# Output of a DFT surrogate for known or invented materials (not simulated directly)

Crystal  Symmetry  Functional  Conduction-band effective mass [m_0]
Sr2SiW8O28  P21/c  ML-r²SCAN  1.4